Output of a DFT surrogate for real and hypothetical materials (not calculations).

With ML-DFT (r2SCAN), we obtain for Zn3La2UN6 [C2/m] an electron band mass of 8.6 mₑ.
With ML-r2SCAN+rVV10, we obtain for C₉H₉Cl₂NO [P1̄, #2] an electron band mass of 5.7 mₑ.
With ML-r2SCAN+U+rVV10, we obtain for Rb2LiThCl6 [C2/m] an electron band mass of 5.0 mₑ.
Calculations on MgHgSnS₄ [Imma, #74] with ML-r2SCAN+rVV10 yield an electron band mass of 0.163 mₑ.